Task: estimate the ML-r²SCAN+U result for BiVO3 (bismuth vanadium oxide) (P21/c, no. 14).
Answer: hydrostatic bulk modulus 159 GPa

Q: What does ML-r²SCAN give for Ba3La2Ag5Ge15 (P1)?
A: The hydrostatic bulk modulus is 61 GPa.

Task: estimate the ML-r²SCAN result for Ti2Pd3Ni intermetallic (P4mm, no. 99).
Answer: hydrostatic bulk modulus 180 GPa

Q: What does ML-r²SCAN give for SiSn3Bi4PdPt3 (P4/mmm, no. 123)?
A: The hydrostatic bulk modulus is 97 GPa.

Q: What does ML-r²SCAN give for SrRu3Ir2 (P4/mmm)?
A: The hydrostatic bulk modulus is 144 GPa.

Q: What does ML-r²SCAN give for Ca4Cu3Al intermetallic (Pmm2, no. 25)?
A: The hydrostatic bulk modulus is 36 GPa.

Q: What does ML-r²SCAN give for Hf4CO3 (P-4)?
A: The hydrostatic bulk modulus is 219 GPa.

Task: estimate the ML-r²SCAN result for LiYbNb2O6F (Cm).
Answer: hydrostatic bulk modulus 114 GPa

Q: What does ML-r²SCAN give for BaSc2(SeO3)4 (P-1, no. 2)?
A: The hydrostatic bulk modulus is 40 GPa.

Task: estimate the ML-r²SCAN+rVV10 result for CaSnSe3 (R-3).
Answer: hydrostatic bulk modulus 54 GPa

Q: What does ML-r²SCAN give for YCuGaAl4 intermetallic (P4/mmm, no. 123)?
A: The hydrostatic bulk modulus is 90 GPa.

Q: What does ML-r²SCAN+U give for La2NiDyO6 (lanthanum nickel dysprosium oxide) (P21/c, no. 14)?
A: The hydrostatic bulk modulus is 153 GPa.

Q: What does ML-r²SCAN give for HfFeRuSi (hafnium iron ruthenium silicide) (F-43m, no. 216)?
A: The hydrostatic bulk modulus is 237 GPa.

Task: estimate the ML-r²SCAN+U result for NaCrAs2O7 (P21/c, no. 14).
Answer: hydrostatic bulk modulus 72 GPa

Q: What does ML-r²SCAN+rVV10 give for Fe3P11H22C40N4 (C2, no. 5)?
A: The hydrostatic bulk modulus is 23 GPa.

Q: What does ML-r²SCAN+rVV10 give for Th3Zr9Sn2Te2S24 (R-3m, no. 166)?
A: The hydrostatic bulk modulus is 29 GPa.